ML-estimated Debye temperature of Ni₀.₅Te₂Pd₀.₅ at 300 K: 198 K
At room temperature the ML-estimated Debye temperature θ_D of ORu₂ is approximately 270 K.
Reminder to self: ML-estimated Debye θ of YbCdRh4 = 194 kelvins.
The ML-estimated Debye temperature of BaPd₂Zr₂ is generally given as 205 kelvin.
Ti₃Sb₀.₉₄Bi₀.₀₆ exhibits an ML-estimated Debye temperature of 254 K.
The ML-estimated characteristic Debye temperature of AsFeO₃SSm₃ at room temperature is 306 K.
Ba3Al2As4P2 (room temperature) — ML-estimated Debye temperature θ_D: 225 K
Sample: Bi₂NiO₅Sr (Immm, no. 71). Known ML-estimated Debye θ: 213 K.
Sample: HfO₁.₇₁Se₀.₂₉. Known ML-estimated Debye temperature: 345 kelvins.
Bi₂Fe₃Se₂ sample notes — ML-estimated Debye θ should be 320 K.
The ML-estimated Debye temperature characteristic of Ge₄Mn₄Pr₃ is 296 K.
CoSiZr displays an ML-estimated θ_D of 594 K.
The ML-estimated Debye temperature Θ_D of Co₄LuP is roughly 394 K.